Hf5Ru4Zn (space group P4/mmm, #123); ML-r2SCAN meta-GGA; cohesive energy per atom: 6.64 eV atom⁻¹
La2AuP2O (space group P-1); ML-r2SCAN meta-GGA; cohesive energy per atom: 5.44 eV atom⁻¹
Nb12Pt3In (space group Pmmm); ML-r2SCAN meta-GGA; cohesive energy per atom: 6.43 eV atom⁻¹
Mg4Ga3Ir7Pd3 (space group Fmmm, #69); ML-r2SCAN meta-GGA; cohesive energy per atom: 4.93 eV atom⁻¹
Hf6Cu5Zn (space group Immm, #71); ML-r2SCAN meta-GGA; cohesive energy per atom: 5.06 eV atom⁻¹
Sr3Au2Ga9 (space group Immm, #71); ML-r2SCAN+rVV10; cohesive energy per atom: 3.42 eV atom⁻¹
Li2UTiN4 (space group P2/m); ML-r2SCAN meta-GGA; cohesive energy per atom: 5.43 eV atom⁻¹
Sc4PbTe3 (space group I4/mmm, #139); ML-r2SCAN+rVV10; cohesive energy per atom: 4.57 eV atom⁻¹
Ga2SiTe5 (space group P-3m1, #164); ML-r2SCAN+rVV10; cohesive energy per atom: 3.05 eV atom⁻¹
Co4PdPt5 (space group P4/mmm, #123); ML-r2SCAN meta-GGA; cohesive energy per atom: 5.28 eV atom⁻¹
YZn2Ni9 (space group Pmm2, #25); ML-r2SCAN meta-GGA; cohesive energy per atom: 4.28 eV atom⁻¹
S2ThSe4 (space group I4_1/a, #88); ML-r2SCAN meta-GGA; cohesive energy per atom: 4.16 eV atom⁻¹
La4Ti2FeSiBi2N4 (space group I-4, #82); ML-r2SCAN+rVV10; cohesive energy per atom: 5.68 eV atom⁻¹
Cs2Se2 (space group Pbam, #55); ML-r2SCAN meta-GGA; cohesive energy per atom: 2.76 eV atom⁻¹
Gd3Ag3Se2S4 (space group P-3m1, #164); ML-r2SCAN meta-GGA; cohesive energy per atom: 4.65 eV atom⁻¹
NaY4Tl2AgSe4S4 (space group P-1); ML-r2SCAN meta-GGA; cohesive energy per atom: 4.62 eV atom⁻¹